Task: estimate the ML-DFT-r2SCAN result for Fe$_{38}$Al$_{19}$Si$_{43}$ glass (at.%) (remark: a learned potential made the glass).
Answer: mass density (ρ) 5.19 g/cm^3

Q: What does ML-DFT-HSE06 give for LiAg2F6 in C2/c?
A: The estimated energy gap is 1.76 eV.

Task: estimate the ML-DFT-r2SCAN result for BaMnSiSeS4 in P212121.
Answer: electronic part of the relative permittivity at the r²SCAN level 5.54

Q: What does ML-DFT-r2SCAN give for O$_4$Cu$_3$Sc in I4/mmm, no. 139?
A: The Drude plasma energy ħΩ_p is 1.84 eV.

Task: estimate the ML-r2SCAN+rVV10 with HSE06 band edges result for R-3m KSmS2(0001) on F-43m GaAs(100) (remark: 4f levels left out).
Answer: valence band lineup (film measured from the substrate) -1.16 eV

Task: estimate the ML-r2SCAN+rVV10 result for the (010) surface of KRbS6 in Cc.
Answer: valence band maximum below the vacuum level 4.64 eV

Q: What does ML-r2SCAN+rVV10 give for Zn$_{37}$As$_{21}$Te$_{42}$ glass (at.%) (remark: a learned potential made the glass)?
A: The mass density (ρ) is 5.35 g/cm^3.

Task: estimate the ML-r2SCAN+rVV10 with HSE06 band edges result for ML WS$_2$ in contact with PdBi$_2$ (remark: this method failed a lab check).
Answer: n-type Schottky barrier 0.34 eV